Estimates, from a fitted model

Each compound, then its ML-estimated average volume per atom [Å³ per atom]
Ni2Te2.9Ir0.1O8, 13.80
Ba4Si2O9H2, 14.70
FeTeMoO6, 13.31
CeAs2, 23.5
Ni2ZnMn, 12.34
AlCo2Ba5O11, 15.73
Er2O2CCs2, 23.1
Ce3Ag0.081Cu0.729SnTe7, 31.4
Cs3Rb4Ti2Ni3Br21, 32.0
Li2Te2, 25.2
Ta4S9I8, 29.1
Rb6MnCl8, 32.6
GdAs2Os2, 17.43
BiH6C4.98Si0.02OCl4, 15.70
MnY0.99Er0.01F4, 13.86
Gd3K9Si12O32F2, 15.13
W2Ce2N3, 14.55
NbLiSiO5, 11.57
cubic Cd4Cs15 [I-43d], 89.7
Ca3EuSiN4, 15.30
Rb1.56Ni0.2Ti7.8O16, 12.46
Na10Sr6IrO13, 15.21
PdGdAs, 19.91
KSrAsO4, 15.42